crystal; method; remark; result
Ga0.1875In0.8125As/In0.375Al0.375Ga0.25As heterojunction on a (001) InP substrate; ML-HSE06+SOC; this method failed a lab check; conduction band offset (In0.375Al0.375Ga0.25As relative to In0.8125Ga0.1875As) 0.53 eV
Zn0.4375Mg0.5625S0.5625Te0.4375/GaAs on Al0.1875Ga0.8125As(001); ML-HSE06+SOC; this method failed a lab check; conduction band offset (GaAs relative to Zn0.4375Mg0.5625S0.5625Te0.4375) -0.49 eV
In0.1875Al0.125Ga0.6875As0.875P0.125/AlSb0.4375As0.5625 heterojunction on a (001) GaAs substrate; ML-HSE06+SOC; this method failed a lab check; conduction band offset (AlAs0.5625Sb0.4375 relative to In0.1875Al0.125Ga0.6875As0.875P0.125) 0.04 eV
Al0.5625In0.4375As/Hg0.5Zn0.0625Mg0.4375Se heterojunction on a (001) InP substrate; ML-HSE06+SOC; this method failed a lab check; conduction band offset (Hg0.5Zn0.0625Mg0.4375Se relative to In0.4375Al0.5625As) -0.77 eV
Ga0.5Al0.5As/AlP0.9375As0.0625 heterojunction on a (110) GaAs substrate; ML-HSE06+SOC; this method failed a lab check; conduction band offset (AlAs0.0625P0.9375 relative to Al0.5Ga0.5As) -0.55 eV
Ga0.25Al0.75As/GaP0.875As0.125 heterojunction on a (001) GaP substrate; ML-HSE06+SOC; this method failed a lab check; conduction band offset (GaAs0.125P0.875 relative to Al0.75Ga0.25As) 0.39 eV
AlSb0.6875As0.3125/InP0.625As0.375 heterojunction on a (001) InP0.9375Sb0.0625 substrate; ML-HSE06+SOC; this method failed a lab check; conduction band offset (InAs0.375P0.625 relative to AlAs0.3125Sb0.6875) -0.84 eV
In0.3125Ga0.6875As0.125Sb0.875/InAs on GaSb(001); ML-HSE06+SOC; this method failed a lab check; conduction band offset (InAs relative to In0.3125Ga0.6875As0.125Sb0.875) -0.64 eV